Task: estimate the ML-r2SCAN+rVV10 with HSE06 band edges result for tetragonal TaO2 (100) on monoclinic La2SiO5 (10-1) (remark: this method failed a lab check).
Answer: n-type barrier height 2.34 eV

Task: estimate the ML-HSE06+SOC result for In0.6875Ga0.3125As0.6875Sb0.3125/In0.9375Ga0.0625As on GaAs0.25Sb0.75(001) (remark: this method failed a lab check).
Answer: conduction-band edge of In0.9375Ga0.0625As above that of In0.6875Ga0.3125As0.6875Sb0.3125 -0.18 eV

Q: What does ML-HSE06+SOC give for the junction between Al0.1875Ga0.8125As0.75P0.25 and CdS0.75Se0.125Te0.125, strained to InP (001) (remark: this method failed a lab check)?
A: The valence-band edge of Al0.1875Ga0.8125As0.75P0.25 above that of CdS0.75Se0.125Te0.125 is 0.85 eV.

Task: estimate the ML-r²SCAN result for BaSr2Ge3O9 [P-1, #2] (remark: without LO-TO splitting).
Answer: maximum zone-center phonon frequency (no LO-TO splitting) 852 cm-1

Task: estimate the ML-HSE06 on a learned potential's paths result for Ga diffusing interstitially in ZrAuGa [F-43m, #216] (ion charge: 2, path: the easiest).
Answer: diffusion energy barrier 1.15 eV

Q: What does ML-HSE06 give for Ge on Sb's site in RhSb2 [P21/c] (remark: further charges may be stable)?
A: The trap level Et − Ev (-/0) is 0.00 eV.

Q: What does ML-r2SCAN+rVV10 with HSE06 band edges give for Mg(La) in La3Cu3Bi4 [I-43d, #220] (remark: further charges may be stable)?
A: The trap level Et − Ev (-/0) is 0.00 eV.

Q: What does ML-r2SCAN+rVV10 give for the (310) facet of K3TlPu2Se6 [C2/m, #12]?
A: The valence band maximum below the vacuum level is 4.37 eV.